1. Mg4Sc3Tl9Sb6Se3S19 (P-1): ML-r²SCAN+rVV10 electron band mass 0.4 m_e
2. Al2VZr6 (P-62m, no. 189), (11-21) face: ML-DFT-r2SCAN specific surface energy 1.8 J/m2
3. amorphous Hf42Ta39Al15Zr4 oxide: ML-r²SCAN+rVV10 (remark: a learned potential made the glass) formation energy E_f -3.4 eV atom⁻¹
4. Hg5S13Te3Zn2 (Cmm2, no. 35): ML-r²SCAN+rVV10 isotope-pure κph at T = 300 K, averaged over directions (BTE, r2SCAN) 0.5 W/m-K
5. crystalline Nb3TiC4 on amorphous HfO2: ML-DFT-r2SCAN (remark: a learned potential made the glass) work of separation with slabs frozen at the interface geometry 1.6 J/m2
6. β-Ga2O3/β-Al0.25In0.5Ga1.25O3 heterostructure, strained to β-Al0.75In0.5Ga0.75O3 (−201): an ML model of a dielectric-dependent hybrid + SOC (remark: this method failed a lab check) valence-band edge of β-Ga2O3 above that of β-Al0.25In0.5Ga1.25O3 -0.3 eV
7. AsSiTe3 (R-3, no. 148), N_Te defect, in the growth regime where the defect forms most readily: ML-r²SCAN+rVV10 with HSE06 band edges (remark: further charges may be stable) ΔHf (EF = E_VBM + Eg/2) 2.9 eV
8. CdO4V (Cmcm, no. 63), (010) face: ML-r²SCAN+U specific surface energy 0.4 J/m2
9. AgAl5Te8 (P-42m, no. 111), (111) face, from the bulk band edges: ML-r²SCAN+rVV10 valence band maximum below the vacuum level 5.3 eV
10. monolayer h-BN/Sc(10-10): ML-r²SCAN+rVV10 with HSE06 band edges (remark: this method failed a lab check) n-type SBH 1.6 eV
11. Mg4O5Sr (P21/m, no. 11), (010) face: ML-DFT-r2SCAN specific surface energy 0.8 J/m2
12. amorphous Si96Al4 oxide: ML-DFT-HSE06 (remark: a learned potential made the glass) predicted Eg including tail states 6.3 eV
13. Pb(111) on X2 oxyorthosilicate-type Y2SiO5(−111): ML-r²SCAN+rVV10 (remark: this method failed a lab check) reversible work per unit area to separate the interface into two free surfaces 0.6 J/m2
14. Al10Ca3Ge2O28Sc4 (P-1, no. 2): ML-DFT-r2SCAN bulk modulus B 141 GPa
15. CoMg7Mo16O32 (I-42m, no. 121): ML-r²SCAN+U and HSE06 ε_inf 4.7
16. non-crystalline 48ZrO2-38MgO-14SiO2 (mol%): ML-r²SCAN with HSE06's shift (remark: a learned potential made the glass; this method failed a lab check) predicted E_Tauc 5.4 eV
17. MgSn2O5 (Cmcm), Nb on Sn's site: ML-r²SCAN with HSE06 band edges (remark: further charges may be stable) (0/+1) donor level above the valence band 3.4 eV
18. non-crystalline 93B2O3-7Ta2O5 (mol%): ML-r²SCAN with HSE06's shift (remark: a learned potential made the glass; this method failed a lab check) predicted E_Tauc 6.1 eV
19. two-layer HfZrSe4 slab: ML-r²SCAN+rVV10 (remark: this method failed a lab check) energy per unit area required to separate the layers 0.29 J/m2
20. Ba2O3Pt (Imm2, no. 44), paired Ba-on-Pt and Pt-on-Ba antisites, charge: 0: ML-DFT-r2SCAN energy required to interchange two atoms on nearby lattice sites 4.4 eV
21. non-crystalline Ge37Te29Se31S3: ML-r²SCAN+rVV10 (remark: a learned potential made the glass) ρ 4.8 g/cm^3
22. La(111) on SnO2-ended BaSnO3(001) (cubic perovskite structure): ML-r²SCAN+rVV10 (remark: this method failed a lab check) reversible work per unit area to separate the interface into two free surfaces 3.3 J/m2
23. Ag2HgS4Si (Pmn21, no. 31), Ag diffusing interstitially, ion charge: 1, path: the easiest: ML-r²SCAN on a learned potential's paths migration energy 0.2 eV
24. CoGd7O16Sc8 (R-3m, no. 166): ML-DFT-r2SCAN average linear thermal expansion coefficient at 300 K 7 ×10⁻⁶ K⁻¹